Estimates, from a fitted model

# ML-estimated unit-cell parameter c [nm]; ML-estimated total thermal conductivity [W/(m K)]; ML-estimated volume per atom [Å³]
TbCeSi [I41md]: 1.30, 2.44, 26.9
Tl4CdBr6 [P4/mnc]: 1.01, 0.309, 31.9
Sr2FeIO3 [P4/nmm]: 1.60, 2.93, 18.12
DyNiMg [P-62m]: 0.380, 16.4, 20.7
Cu3Sn2O2 [R-3m]: 1.57, 11.6, 15.32
Li0.2K1.8SnGe3O9 [P-3c1]: 1.03, 2.62, 14.21
PrZn0.75Cu0.25AsO [P4/nmm]: 1.26, 2.18, 18.12
LaCo4Al [P6/mmm]: 0.410, 13.3, 15.07
Ag2Zn0.1Fe0.9SnSe4 [I-42m]: 1.19, 0.72, 25.7
CeNi8.87Ga3.13 [I4/mmm]: 0.87, 12.8, 12.86
LiSr3TaO6 [R-3c]: 1.29, 1.48, 13.99
Ta2Zn3NiO9 [P-3c1]: 1.08, 2.54, 10.82
Ce2Si2.54Al0.46O3.5N3.5 [P-421m]: 0.61, 4.88, 13.22
K2SeI6O18 [R-3]: 1.07, 0.90, 15.91
Ag2.9Ga0.1 [P-62m]: 0.51, 232, 17.03
Na2Ni3As3 [P-6m2]: 0.92, 12.2, 17.48
Cs6Br4O [R-3c]: 1.45, 0.466, 41.6
VRuO4 [P42/mnm]: 0.419, 8.3, 10.33
CoH4Pb2(ClO2)2 [P4mm]: 0.59, 1.19, 14.32
AsCa2CrFeO3 [P4/nmm]: 1.29, 3.57, 13.81
TlFe3 [P63/mmc]: 0.51, 9.4, 14.51
P6S [P-31m]: 0.73, 6.0, 21.0
Ce2OsSn4 [P4/nmm]: 0.89, 1.89, 25.2
SmZnGa [P63/mmc]: 0.78, 15.9, 21.2